Learned estimates of DFT results (not first-principles results)

Within ML-r2SCAN meta-GGA, lanthanum palladium aluminum germanide (LaPdAl<sub>2</sub>Ge) in I4mm, tetragonal is found to have a plasma frequency of 3.86 eV.
monolayer HfSe<sub>2</sub>/PtTe<sub>2</sub> was studied in ML-r2SCAN+rVV10 with HSE06 band edges (remark: this method failed a lab check), where its electron barrier equals 0.22 eV.